These calculated values have been blurred a little, so none is exact

approximate r²SCAN run on rhombohedral yttrium oxide fluoride, interstitial S (S_i) diffusion, q = -2 (remark: In r2SCAN a form with the displaced host atom further from the guest, or the host further rearranged, lies up to 0.2 eV below the lowest compact form) finished: E_mig within the (0 0 1) plane = 0.69 eV
approximate HSE run on bixbyite scandium sesquioxide, interstitial Sn (Sn_i) diffusion, q = +4 finished: energy barrier for three-dimensional migration = 2.69 eV
approximate r²SCAN run on HfZrO4 (space group Pc), Pt migration by the interstitial mechanism, ordered ferroelectric, charge 0 finished: migration energy (Em) parallel to [1 0 0] = 0.89 eV
approximate r²SCAN run on gallium monoarsenide, interstitial Li (Li_i) diffusion, q = +1 finished: energy barrier for three-dimensional migration = 0.45 eV
approximate HSE run on bixbyite yttrium sesquioxide, interstitial vanadium diffusion, q = +2, unpaired electrons: 3 finished: energy barrier for three-dimensional migration = 2.29 eV
approximate r²SCAN run on Ir (space group Fm-3m), Ru migration by the vacancy mechanism, fcc, on Ir's site, paired with a vacancy of Ir finished: energy barrier for three-dimensional migration = 3 eV
approximate HSE run on polar orthorhombic hafnium(IV) oxide, diffusion of O-site S via O vacancies, q = 0 (remark: At the highest saddle the closed shell isn't the lowest electronic state) finished: migration energy (Em) parallel to [1 0 0] = 2.89 eV
approximate r²SCAN run on rutile tin(IV) oxide, interstitial Sb (Sb_i) diffusion, q = +3 finished: migration energy (Em) parallel to [1 -1 0] = 1.93 eV
approximate r²SCAN run on BN (space group F-43m), Zn migration by the interstitial mechanism, zinc-blende, charge 0 (remark: At the highest saddle the closed shell isn't the lowest electronic state) finished: energy barrier for three-dimensional migration = 4.44 eV
approximate HSE run on zinc-blende ZnS, diffusion of Zn-site Si via Zn vacancies, q = 0 finished: energy barrier for three-dimensional migration = 2.33 eV
approximate HSE run on rutile germanium(IV) oxide, diffusion of O-site C via O vacancies, q = 0, unpaired electrons: 2 (remark: In HSE06 the form with 0 unpaired electrons is 0.08 eV lower, and its own barrier is 2.84 eV) finished: energy barrier for three-dimensional migration = 2.17 eV
approximate r²SCAN run on zinc monoxide, interstitial Ru (Ru_i) diffusion, q = +2 (remark: At the highest saddle the closed shell isn't the lowest electronic state; If the spin changes on the way, to 4 unpaired electrons, the barrier in r2SCAN in the smaller cell could be as low as 1.13 eV; If the spin changes on the way, to 2 unpaired electrons, the barrier in r2SCAN could be as low as 1.01 eV; If the spin changes on the way, to 2 unpaired electrons, the barrier in HSE06 could be as low as 1.35 eV) finished: E_mig within the (0 0 1) plane = 1.37 eV
approximate r²SCAN run on zircon-type hafnium(IV) silicate, interstitial Zr (Zr_i) diffusion, q = +4 finished: migration energy (Em) parallel to [0 0 1] = 1.43 eV
approximate r²SCAN run on garnet Y3Al5O12, diffusion of O-site N via O vacancies, q = +1 finished: energy barrier for three-dimensional migration = 0.95 eV
approximate r²SCAN run on rock-salt tantalum(IV) carbide, diffusion of Ta-site Re via Ta vacancies (remark: The lowest form has the vacancy as far from the guest as the definition allows, so they may repel, and be kept together only by the definition) finished: energy barrier for three-dimensional migration = 4.82 eV
approximate HSE run on fluorite-type calcium difluoride, interstitial N (N_i) diffusion, q = +1, unpaired electrons: 2 finished: energy barrier for three-dimensional migration = 1.5 eV
approximate r²SCAN run on rhombohedral lanthanum aluminium oxide, interstitial K (K_i) diffusion, q = +1 finished: energy barrier for three-dimensional migration = 1.71 eV
approximate r²SCAN run on InP (space group F-43m), S migration by the vacancy mechanism, zinc-blende, on P's site, paired with a vacancy of P, charge 0 finished: energy barrier for three-dimensional migration = 2.12 eV
approximate HSE run on hexagonal lanthanum sesquioxide, interstitial Fe (Fe_i) diffusion, q = +3, unpaired electrons: 5 (remark: The lowest form's or the saddle's largest moves, in the smaller cell and then in HSE06, add up to over 0.8 Å, so HSE06's value is less sure) finished: E_mig within the (0 0 1) plane = 1.2 eV
approximate r²SCAN run on corundum aluminum(III) oxide, interstitial As (As_i) diffusion, q = +5 (remark: r2SCAN's barrier changed by +0.56 eV from the smaller supercell to the larger, so it may not be converged in the cell's size) finished: energy barrier for three-dimensional migration = 3.66 eV
approximate r²SCAN run on AlAs (space group F-43m), Zr migration by the interstitial mechanism, zinc-blende, charge +1, unpaired electrons: 3 (remark: If the spin changes on the way, to 1 unpaired electrons, the barrier in r2SCAN could be as low as 1.82 eV) finished: energy barrier for three-dimensional migration = 2.11 eV
approximate r²SCAN run on CoSi2 (space group Fm-3m), Sn migration by the vacancy mechanism, fluorite-type, on Co's site, paired with a vacancy of Co (remark: In r2SCAN the search met a form with two or more host atoms on other elements' sites, 1.5 eV under the path's top) finished: energy barrier for three-dimensional migration = 3.14 eV
approximate r²SCAN run on Si (space group Fd-3m), Fe migration by the interstitial mechanism, diamond-cubic, charge +1, unpaired electrons: 3 (remark: The lowest form's or the saddle's largest moves, in the smaller cell and then in HSE06, add up to over 0.8 Å, so HSE06's value is less sure) finished: energy barrier for three-dimensional migration = 0.62 eV
approximate HSE run on 4H-carborundum, interstitial O (O_i) diffusion, q = 0 finished: E_mig within the (0 0 1) plane = 3.18 eV
approximate r²SCAN run on β-trisilicon tetranitride, interstitial H (H_i) diffusion, q = -1 finished: migration energy (Em) parallel to [0 0 1] = 0.49 eV
approximate r²SCAN run on bulk 2H-tungsten(IV) selenide, interstitial F (F_i) diffusion, q = -1 (remark: r2SCAN's barrier changed by -0.10 eV from the smaller supercell to the larger, so it may not be converged in the cell's size) finished: E_mig within the (0 0 1) plane = 1.19 eV
approximate r²SCAN run on α-quartz silicon(IV) oxide, interstitial Al (Al_i) diffusion, q = +3 finished: migration energy (Em) parallel to [0 0 1] = 0.2 eV
approximate r²SCAN run on platinum, interstitial N (N_i) diffusion finished: energy barrier for three-dimensional migration = 1.7 eV
approximate HSE run on zinc telluride, interstitial Ge (Ge_i) diffusion, q = +2 finished: energy barrier for three-dimensional migration = 1.09 eV
approximate r²SCAN run on cadmium(II) telluride, interstitial Au (Au_i) diffusion, q = +1 finished: energy barrier for three-dimensional migration = 0.75 eV
approximate HSE run on zinc-blende boron monoarsenide, interstitial Mo (Mo_i) diffusion, q = 0 (remark: In r2SCAN the search met a form with two or more host atoms on other elements' sites, 2.7 eV under the path's top) finished: energy barrier for three-dimensional migration = 3.22 eV
approximate HSE run on ZrO2 (space group P21/c), Au migration by the interstitial mechanism, monoclinic, charge -1 (remark: The r2SCAN search in 96 sites also met a path whose top is at only about 1.3 eV) finished: E_mig within the (1 0 0) plane = 2 eV